Predictions of a model fitted to DFT for possibly hypothetical materials

We ran ML-r2SCAN on orthorhombic Zr7Ni10 (space group Cmce, No. 64) and found that its predicted band gap Eg is 0.00 eV.
When BiNb2Te2S4 (space group R3m, No. 160) is calculated with ML-r²SCAN+rVV10, the predicted band gap Eg is 0.00 eV.
When La5Ag2Au (space group I4/mcm, No. 140) is calculated with ML-r2SCAN, the predicted band gap Eg is 0.00 eV.
When CeAgSi2 (space group Cmcm, No. 63) is calculated with ML-r2SCAN, the predicted band gap Eg is 0.00 eV.